Estimates, from a fitted model

# ML-estimated ΔH_f [eV per atom]; ML-estimated bulk modulus [GPa]; ML-estimated melting point T_m [K]
potassium hexafluorostannate(IV) (K2SnF6) is -3.0 26.3 979
K3LaCl6 is -2.4 17.4 939
ErScO3 is -3.9 177 2398
AgSeO3F is -0.8 34.2 526
Be2FeP3Se2O17 is -1.9 46.9 968
bismuth monosulfide (BiS) is -0.30 40.1 959
LaAl0.11Ni4.89 is -0.27 136 1620
LiGaH2F6 is -2.5 31.8 610
ordered Rb0.5K0.5F is -2.9 30.1 1044
Cs2NdAgCl6 (Fm-3m, no. 225) is -2.2 25.9 947
Br2Pt (P-3m1, no. 164) is -0.33 18.7 689
Gd0.98Nd0.02CoO2.968 is -2.6 182 2037
Ga3Sb5 is -0.17 48.8 741
In6Se10Sn is -0.59 33.3 1098
CsTi2BO6 is -3.0 126 1548
Hf3B20 (Cmmm) is -0.23 204 2540
Sb2TeO6 is -1.4 55 1123
CoW is -0.01 284 2023
B0.84Te0.16 is -0.16 137 2245
Rb3ReH2S6 is -0.8 15.0 717
BaNi4 (P63/mmc, no. 194) is -0.04 92 1374
caesium ozonide (CsO3) is -0.68 15.9 573
BaPO3 is -3.1 57 1618
K1.6Zn0.4RbPdF5 is -2.5 40.2 989
Ag3As is 0.03 86 915
Rb4CuBr6 is -1.6 13.8 728
P3Pd2Br4Cl9 is -0.68 10.0 377
Li16.42Al1.2Si2.8 is -0.21 27.2 852
manganese(II) hydride (MnH2) (Fm-3m, no. 225) is -0.11 78 1061
As5Te3 is -0.05 44.0 751
CeIn4 is -0.42 59 1151
Ba2NiGe3 is -0.60 46.4 1264